Estimates, from a fitted model

For each compound: ML-estimated coefficient of thermal conductivity [W/mK]; ML-estimated average volume per atom [Å³]; ML-estimated Vickers hardness [GPa]; ML-estimated highest zone-centre phonon frequency [cm-1]; ML-estimated incompressibility [GPa]
Bi2BaSe4 is 0.61 30.4 0.96 167 35
As4Eu3Ga2 (space group C2/c) is 2.18 25.7 3.96 230 53
GePtTm is 15.6 18.63 5.5 230 140
AgO2Sm is 4.83 17.61 4.24 580 110
Yb0.07Sc0.93BO3 is 14.3 10.30 7.9 1325 170
Ca0.81Mg0.19CO3 is 2.49 11.45 3.38 1491 80
Fe5S12Y3 is 2.91 19.79 2.81 387 63
NiS3Zr (space group Cmcm) is 2.98 17.94 3.43 383 65